Surrogate-model predictions

R-3m Ti8C5(01-12) on F-43m LiAlGe(110); surrogate r2SCAN+rVV10 (remark: this method failed a lab check: work of separation); separation work 2.41 J/m²
hexagonal Hf(0001) on hexagonal InGaO3(0001); surrogate r2SCAN+rVV10 (remark: this method failed a lab check: work of separation); separation work 4.56 J/m²
tetragonal Ba2Nb5O9(001) on rock-salt ErAs(100); surrogate r2SCAN+rVV10; separation work 1.76 J/m²
R-3m GeSb2Te4(0001) on Cc Cu2SiS3(010); surrogate r2SCAN+rVV10; separation work 0.27 J/m²
tetragonal TaMoN(001) on rock-salt LiF(100); surrogate r2SCAN+rVV10 (remark: this method failed a lab check: work of separation); separation work 0.7 J/m²
Fm-3m ThN(100) on R-3m AgInO2(01-12); surrogate r2SCAN+rVV10 (remark: this method failed a lab check: work of separation); separation work 2.74 J/m²
Fm-3m Pt(100) on R-3 Pd20Te7(11-20); surrogate r2SCAN+rVV10; separation work 3.08 J/m²
cubic GaN(100) on orthorhombic GeAsSe(001); surrogate r2SCAN+rVV10; separation work 0.56 J/m²
TiSi2(001) (Fddd) on cubic NiMnSb(111); surrogate r2SCAN+rVV10; separation work 3.01 J/m²
rhombohedral NaLuS2(10-14) on cubic PbTiO3(100); surrogate r2SCAN+rVV10; separation work 1.65 J/m²
tetragonal Pt3Ge(101) on body-centered tetragonal In(001); surrogate r2SCAN+rVV10; separation work 2.31 J/m²
orthorhombic TiSi(110) on cubic BeSe(110); surrogate r2SCAN+rVV10 (remark: this method failed a lab check: work of separation); separation work 1.04 J/m²
Sc(0001) on TiSi2(111) (C54 structure); surrogate r2SCAN+rVV10 (remark: this method has passed no lab check, and failed one on pairs that react); ideal work of separation (W_sep) 3.33 J/m²
L12 VIr3(111) on cubic ZrIr3(100); surrogate r2SCAN+rVV10; separation work 5.35 J/m²
Nb(110) deposited on NiGe(111); surrogate r2SCAN+rVV10 (remark: this method has passed no lab check, and failed one on pairs that react); ideal work of separation (W_sep) 3.75 J/m²
cubic RuAl(111) on delafossite PtCoO2(0001); surrogate r2SCAN+rVV10; separation work 5.73 J/m²
β′-NbRu(110) on cubic ZrN(100); surrogate r2SCAN+rVV10; separation work 3.4 J/m²
Cmcm FeAl6(001) on Cmcm CaPtO3(010); surrogate r2SCAN+rVV10 (remark: this method failed a lab check: work of separation); separation work 5.29 J/m²
tetragonal Hf3Ge2(100) on tetragonal Ba4Sb2O(001); surrogate r2SCAN+rVV10 (remark: this method failed a lab check: work of separation); separation work 1.65 J/m²
I4/mmm In(001) on Pbcn Rh2O3(100); surrogate r2SCAN+rVV10 (remark: this method failed a lab check: work of separation); separation work 2.06 J/m²
cubic Ge(100) on sulvanite-type Cu3TaTe4(100); surrogate r2SCAN+rVV10; separation work 0.79 J/m²
Pnma YF3(010) on Pnma LaAsTe(101); surrogate r2SCAN+rVV10; separation work 0.67 J/m²
I41/amd Sn(110) on I4/mcm CoSn2(100); surrogate r2SCAN+rVV10; separation work 1.27 J/m²
tetragonal Bi2O2Se(112) on InSe(0001) (P6_3/mmc); surrogate r2SCAN+rVV10; separation work 0.32 J/m²
P63/mmc Tl(0001) on P42/mnm CrO2(110); surrogate r2SCAN+rVV10; separation work 1.1 J/m²
Fm-3m NiSi2(111) on I41md NbP(103); surrogate r2SCAN+rVV10; separation work 1.95 J/m²
cubic LaNi2(110) on trigonal BaSb2O6(10-11); surrogate r2SCAN+rVV10 (remark: this method failed a lab check: work of separation); separation work 2.85 J/m²
orthorhombic Nb3B4(101) on orthorhombic PtSi(101); surrogate r2SCAN+rVV10; separation work 3.59 J/m²
C49 ZrSi2(001) on trigonal SrZn2P2(0001); surrogate r2SCAN+rVV10 (remark: this method failed a lab check: work of separation); separation work 1.24 J/m²
bcc W(100) on tetragonal AlInAs2(100) [zincblende (110)]; surrogate r2SCAN+rVV10 (remark: this method failed a lab check: work of separation); separation work 3.31 J/m²
Pbcn W2C(010) on P6/mmm SrAg5(11-21); surrogate r2SCAN+rVV10; separation work 2.74 J/m²
tetragonal Ti2N(110) on tetragonal TaP(001); surrogate r2SCAN+rVV10; separation work 4.34 J/m²